Estimates, from a fitted model

Columns: ML-estimated highest phonon frequency ω_max [cm⁻¹]; ML-estimated Debye temperature θ_D [K]; ML-estimated formation enthalpy [eV/atom]
PdSO₂, 903 251 -0.9
Pr₂CdS₄ (space group I-4), 322 254 -1.9
NaGaHRhP2O9, 1771 477 -2.1
Se₀.₉₇As₀.₀₃, 278 151 0.03
K₀.₄Cs₀.₆H₂N, 2881 219 -0.32
MnSe3F, 334 208 -0.9
Ge₂H₂O₃, 2121 281 -1.2
NBr₄F, 1062 122 0.00